Neural-network predictions for possibly hypothetical materials

With ML-HSE06 hybrid DFT, we obtain for amorphous Ta52Rh31Si17 oxynitride with 14% N (remark: a learned potential made the glass) an estimated gap with tail states of 3.60 eV.
With ML-r²SCAN+rVV10, we obtain for monolayer MoSi2N4 on Ta2Se a unrelaxed work of separation of 0.34 J/m².